Machine-learning estimates for materials that may not exist (not first-principles results):

| Crystal | Theory | Remark | Formation energy per atom [eV atom⁻¹] |
|---|---|---|---|
| amorphous Ti81Zr19 oxide | ML-r²SCAN+rVV10 | a learned potential made the glass | -3.4 |
| a-SiO2–WO3–TiO2–HfO2 (47 mol% SiO2, 35 mol% WO3, 10 mol% TiO2, 8 mol% HfO2) | ML-r²SCAN+rVV10 | a learned potential made the glass | -2.7 |
| a-As8Se8S84 (at.%) | ML-r²SCAN+rVV10 | a learned potential made the glass | 0.1 |
| amorphous Ag32Sn8Te32Se28 | ML-r²SCAN+rVV10 | a learned potential made the glass | 0.0 |
| a-In26Ge30Sb22Se22 (at.%) | ML-r²SCAN+rVV10 | a learned potential made the glass | -0.1 |
| a-In2O3-ZnO-SnO2 (molar ratio 50.4:33.1:16.5) | ML-r²SCAN+rVV10 | a learned potential made the glass | -1.7 |
| a-Ge61As16Se23 (at.%) | ML-r²SCAN+rVV10 | a learned potential made the glass | 0.0 |
| amorphous Se34Mg25In22W19 oxide | ML-r²SCAN+rVV10 | a learned potential made the glass | -2.0 |
| a-Hf0.84Sc0.12W0.04O1.21N0.52 | ML-r²SCAN+rVV10 | a learned potential made the glass | -3.1 |
| a-Ta24As54Te22 (at.%) | ML-r²SCAN+rVV10 | a learned potential made the glass | -0.2 |
| a-W29Te7Se8S56 (at.%) | ML-r²SCAN+rVV10 | a learned potential made the glass | -0.5 |
| a-Si0.67Hf0.33O0.84N0.77 | ML-r²SCAN+rVV10 | a learned potential made the glass | -2.2 |
| a-B76H13Si11 (1.798 g/cm3) | ML-r²SCAN+rVV10 | a learned potential made the glass | 0.2 |
| amorphous B72Mg15Si10P3 oxide | ML-r²SCAN+rVV10 | a learned potential made the glass | -2.6 |
| a-SiO2–TiO2–La2O3–Al2O3 (77.3 mol% SiO2, 12.2 mol% TiO2, 5.5 mol% La2O3, 5 mol% Al2O3) | ML-r²SCAN+rVV10 | a learned potential made the glass | -3.1 |
| a-Al0.56Na0.24Ta0.2O0.84N0.41 | ML-r²SCAN+rVV10 | a learned potential made the glass | -2.4 |
| a-Al0.43B0.3Si0.27O1.47N0.11 | ML-r²SCAN+rVV10 | a learned potential made the glass | -2.8 |
| amorphous Hf60Lu21Zr19 oxide | ML-r²SCAN+rVV10 | a learned potential made the glass | -3.7 |
| a-W36Ge34Se30 (at.%) | ML-r²SCAN+rVV10 | a learned potential made the glass | 0.0 |
| a-HfO2–SiO2–La2O3 (59.3 mol% HfO2, 34.9 mol% SiO2, 5.8 mol% La2O3) | ML-r²SCAN+rVV10 | a learned potential made the glass | -3.5 |
| a-Ga2O3–SiO2 (33.3 mol% Ga2O3, 66.7 mol% SiO2) | ML-r²SCAN+rVV10 | a learned potential made the glass | -2.5 |
| Fe70Ni11B19 metallic glass (at.%) | ML-r²SCAN | a learned potential made the glass | 0.0 |
| a-Al2O3–La2O3–Y2O3–HfO2 (37.2 mol% Al2O3, 23 mol% La2O3, 16.8 mol% Y2O3, 23 mol% HfO2) | ML-r²SCAN+rVV10 | a learned potential made the glass | -3.6 |
| a-Nb2O5–Al2O3 (89 mol% Nb2O5, 11 mol% Al2O3) | ML-r²SCAN+rVV10 | a learned potential made the glass | -2.9 |